Machine-learning estimates, not calculations

compound  theory  remark  work of separation [J/m²]
hexagonal Ti(10-10)/anti-ThCr2Si2-type La2BiO2(103) interface  ML-r²SCAN+rVV10  -  2.31
perovskite KMgH3(100)/cubic Si(110) interface  ML-r²SCAN+rVV10  -  1.09
cubic BaNbO3(100)/cubic HfW2(100) interface  ML-r²SCAN+rVV10  -  2.91
B2 VTc(110)/tetragonal FePt(101) interface  ML-r²SCAN+rVV10  -  4.62
orthorhombic Ag3Sn(001)/orthorhombic Ca2Si(001) interface  ML-r²SCAN+rVV10  this method failed a lab check: work of separation  1.35
orthorhombic Pb3O4(110)/orthorhombic Ca3GeO(110) interface  ML-r²SCAN+rVV10  -  1.78
tetragonal YB4(001)/CsCl-type LiTl(100) interface  ML-r²SCAN+rVV10  -  3.33
CsCl-type LiTl(110)/hexagonal Tc(10-11) interface  ML-r²SCAN+rVV10  -  2.62
fcc Cu(100)/sillenite Bi12SiO20(100) interface  ML-r²SCAN+rVV10  this method failed a lab check: work of separation  1.21
Pm-3m MgPd(111) on Pm-3m SrTiO3(110)  ML-r²SCAN+rVV10  this method failed a lab check: work of separation  1.37
cubic NiAl(110)/post-perovskite CaPtO3(010) interface  ML-r²SCAN+rVV10  this method failed a lab check: work of separation  2.86
cubic TaC(100)/vacancy-ordered double perovskite Cs2ZrCl6(100) interface  ML-r²SCAN+rVV10  this method failed a lab check: work of separation  0.26
tetragonal ZnF2(110)/orthorhombic CaH2(001) interface  ML-r²SCAN+rVV10  -  1.06
orthorhombic ScGe2(010)/tetragonal CoPt(001) interface  ML-r²SCAN+rVV10  -  4.54
Fm-3m CaO(100) on R-3m KLaTe2(0001)  ML-r²SCAN+rVV10  -  0.24
bcc V(100)/tetragonal WB(001) interface  ML-r²SCAN+rVV10  -  4.99